{"compound": "amorphous Ga70La25Ta5 oxynitride with 16% N", "method": "an ML model of a learned potential", "density (d) [g/cm3]": 5.18}